Estimates for ideal, clean interfaces

Within ML-predicted r2SCAN+rVV10, Fm-3m K2Se(110) on Fm-3m Rb2Te(111) is found to have a work of separation per unit area of 0.29 J m-2.
I4/mcm Zr2Ni(211) on Pm-3m Ni3Si(110) was studied in ML-predicted r2SCAN+rVV10, where its work of separation per unit area equals 4.84 J m-2.
the InSe(0001) (P6₃/mmc)/SrZnF₄(101) interface was studied in ML-predicted r2SCAN+rVV10, where its work of separation per unit area equals 0.3 J m-2.
the TaN(112̄0) (P6̄2m)/TaNi₃(010) interface was studied in ML-predicted r2SCAN+rVV10, where its work of separation per unit area equals 3.56 J m-2.
the tetragonal MoO₂(100)/MgAl₂Se₄(0001) interface was studied in ML-predicted r2SCAN+rVV10 (remark: this method failed a lab check: work of separation), where its work of separation per unit area equals 0.23 J m-2.
Within ML-predicted r2SCAN+rVV10, Y-terminated YB₂(112̄1) with a TiN(001) overlayer (remark: this method has passed no lab check, and failed one on pairs that react) is found to have an interface separation energy of 1.24 J m-2.
R-3m HgIn(01-12) on P21/m TaSe3(001) was studied in ML-predicted r2SCAN+rVV10, where its work of separation per unit area equals 0.77 J m-2.
Fm-3m Rh(111) on P63/mmc CuS(0001) was studied in ML-predicted r2SCAN+rVV10, where its work of separation per unit area equals 2.41 J m-2.
the Nb₂₁S₈(110)/Mg(101̄0) interface was studied in ML-predicted r2SCAN+rVV10, where its work of separation per unit area equals 2.5 J m-2.
the KAs(001)/Ca₄As₂O(001) interface was studied in ML-predicted r2SCAN+rVV10, where its work of separation per unit area equals 0.55 J m-2.
Within ML-predicted r2SCAN+rVV10, the SrMg₂Bi₂(0001)/BeTe(111)B interface is found to have a work of separation per unit area of 0.97 J m-2.
Pm-3m ScPt3(100) on Fd-3m YPt2(110) was studied in ML-predicted r2SCAN+rVV10, where its work of separation per unit area equals 3.54 J m-2.
Within ML-predicted r2SCAN+rVV10, the OsAl₂(110)/Ge(100) interface is found to have a work of separation per unit area of 2.53 J m-2.
the LaMg₃(110)/CaTiO₃(100) interface was studied in ML-predicted r2SCAN+rVV10 (remark: this method failed a lab check: work of separation), where its work of separation per unit area equals 1.84 J m-2.
the Bi₂O₂Te(112)/RbAgO(110) interface was studied in ML-predicted r2SCAN+rVV10, where its work of separation per unit area equals 0.57 J m-2.
Within ML-predicted r2SCAN+rVV10, the ZnP₂(001)/Bi₁₂GeO₂₀(100) interface is found to have a work of separation per unit area of 0.77 J m-2.